Surrogate-model predictions

{"formula": "Si2N2O", "sg": "Cmc21", "case": "one Be atom in an interstitial position paired with interstitial Si at nearest-neighbour distance", "xc": "ML-predicted HSE06", "binding energy (positive if they attract) (Be_i(0) + Si_i(0) → Be_i–Si_i(0)) [eV]": 2.81}
{"formula": "o-HfO2", "sg": "Pca21", "case": "nearest-neighbour pair of the Sr-on-Hf substitution and Fe substituting for Hf", "xc": "surrogate HSE06", "binding energy (positive if they attract) (Fermi level at the host's own trapped hole's level) [eV]": -0.04}